A fitted model's guesses for materials that may not exist

ML-r2SCAN run on VLuPbO5 (P-1) finished: electron density-of-states effective mass = 6.4 mₑ
ML-r2SCAN+rVV10 run on CdAg2SiTe3Se (Cm) finished: electron density-of-states effective mass = 0.116 mₑ
ML-r2SCAN run on Ta2NiCa3O9 (P-3m1) finished: electron density-of-states effective mass = 1.83 mₑ
ML-r2SCAN run on AcSnSbO6 (P312) finished: electron density-of-states effective mass = 0.37 mₑ